Rough figures, taken from calculations and perturbed at random

With approximate hybrid DFT (HSE06), we obtain for Si on Hf's site next to Si on Hf's site in HfO2 [Pca21] (remark: the host may rearrange around Si_Hf–Si_Hf(+2)) an association energy for (Si_Hf-Si_Hf)^{••} formed from Si_Hf^{•} + Si_Hf^{•} (positive if bound) of 0.55 eV.